Estimates, from a fitted model

Columns: ML-estimated a lattice parameter [Å]; ML-estimated bulk modulus [GPa]
YbPdBi (P63mc) = 6.121, 82
Ba3Sc2Ge3O12 (Ia-3d) = 11.41, 112
Cu0.95Ag0.05AlTe2 (I-42d) = 6.040, 53
MnZnS2 (P3121) = 4.963, 63
Al3Sc0.93Y0.07 (Pm-3m) = 4.055, 87
Ni5Pt (F-43m) = 4.178, 201
SrCuSb2 (P4/nmm) = 4.491, 54
Gd2Ni (P6/mmm) = 7.54, 51